A fitted model's guesses for possibly hypothetical materials.

ML-DFT-PBEsol gives HfTiCSe (P6_3mc, No. 186) a ρ(300 K) of 20.2 μΩ-cm.
ML-DFT-r2SCAN gives CoRh3Al4 (P4/mmm, No. 123) a ρ(300 K) of 6.1 μΩ-cm.
ML-DFT-r2SCAN gives Sr6La3Cu8Ni10 (I41/a) a ρ(300 K) of 57 μΩ-cm.
ML-DFT-r2SCAN predicts that Th2ScAlGeTe5 (P-3m1) has a ρ(300 K) of 87 μΩ-cm.
ML-DFT-r2SCAN predicts that CuTeIrSe3 (P2/m, No. 10) has a ρ(300 K) of 88 μΩ-cm.
ML-PBEsol + SOC predicts that MgCuSn (F-43m) has a ρ(300 K) of 5.8 μΩ-cm.
ML-DFT-PBEsol gives LaIn2GaCu (P1, No. 1) a ρ(300 K) of 24.0 μΩ-cm.
ML-DFT-r2SCAN gives LaPd2 (Fd-3m, No. 227) a ρ(300 K) of 30.2 μΩ-cm.
ML-DFT-PBEsol gives Ti2CrFePd11Pt3 (P3m1, No. 156) a ρ(300 K) of 32.2 μΩ-cm.
ML-DFT-r2SCAN gives Co2Nb9S6 (P-62m, No. 189) a ρ(300 K) of 199 μΩ-cm.
ML-DFT-r2SCAN predicts that ScCuSb2 (P4/nmm, No. 129) has a ρ(300 K) of 23.5 μΩ-cm.
ML-DFT-r2SCAN predicts that ditantalum boride (Pnnm, No. 58) has a ρ(300 K) of 18.8 μΩ-cm.
ML-DFT-r2SCAN gives Y2Rh2Zn (Immm) a ρ(300 K) of 26.7 μΩ-cm.
ML-DFT-PBEsol gives Co5Tl4 (I4/mmm, No. 139) a ρ(300 K) of 27.5 μΩ-cm.
ML-DFT-r2SCAN gives La2ZrN3 (Immm) a ρ(300 K) of 41.2 μΩ-cm.
ML-DFT-r2SCAN predicts that YAuCu2 (Cmcm, No. 63) has a ρ(300 K) of 21.0 μΩ-cm.
ML-DFT-r2SCAN gives GdTaIn5Co (P2) a ρ(300 K) of 51 μΩ-cm.
ML-DFT-r2SCAN predicts that Sr2Ca2NiIrO6 (P-6m2, No. 187) has a ρ(300 K) of 49 μΩ-cm.
ML-DFT-PBEsol gives Ti3RuIr (I4mm, No. 107) a ρ(300 K) of 11.3 μΩ-cm.
ML-PBEsol + SOC gives RhGa2 (Pnnm, No. 58) a ρ(300 K) of 23.7 μΩ-cm.
ML-PBEsol + SOC gives Sr36GdZn14Bi8 (P-43m, No. 215) a ρ(300 K) of 132 μΩ-cm.
ML-DFT-r2SCAN predicts that Y5FeAu2 (Pbam, No. 55) has a ρ(300 K) of 135 μΩ-cm.
ML-DFT-r2SCAN gives Co3Ir5 (C2/c) a ρ(300 K) of 34.6 μΩ-cm.
ML-DFT-PBEsol gives Mo2RuAl4B2 (Cmmm, No. 65) a ρ(300 K) of 30.6 μΩ-cm.